Values estimated by a neural network for possibly hypothetical materials (not calculations).

LiGa$_2$P$_2$H$_2$F$_{15}$ [Pnma]
functional: ML-r²SCAN+rVV10
remark: without LO-TO splitting
maximum zone-center phonon frequency (no LO-TO splitting): 2624 cm^-1

KRbMn$_2$Si$_4$O$_{12}$ [C2/m]
functional: ML-r²SCAN+U
remark: without LO-TO splitting
maximum zone-center phonon frequency (no LO-TO splitting): 1120 cm^-1

Ca3CdSe4 [P-43m]
functional: ML-r²SCAN+rVV10
remark: without LO-TO splitting
maximum zone-center phonon frequency (no LO-TO splitting): 229 cm^-1

CsRb$_3$Ce$_2$Hg$_2$Te$_6$O$_2$ [I-42m]
functional: ML-HSEsol
remark: without LO-TO splitting
maximum zone-center phonon frequency (no LO-TO splitting): 504 cm^-1

Ba$_3$Al$_2$As$_2$N$_2$ [P-3]
functional: ML-HSEsol
remark: without LO-TO splitting
maximum zone-center phonon frequency (no LO-TO splitting): 739 cm^-1

SrGdCuSe$_2$S [Cmcm]
functional: ML-DFT (r2SCAN)
remark: without LO-TO splitting
maximum zone-center phonon frequency (no LO-TO splitting): 267 cm^-1

Ba$_2$Ti$_3$O$_8$ [Cmm2]
functional: ML-hybrid DFT (HSE06)
remark: without LO-TO splitting
maximum zone-center phonon frequency (no LO-TO splitting): 833 cm^-1

LaRh$_2$O$_6$ [P-31m]
functional: ML-DFT (r2SCAN)
remark: without LO-TO splitting
maximum zone-center phonon frequency (no LO-TO splitting): 645 cm^-1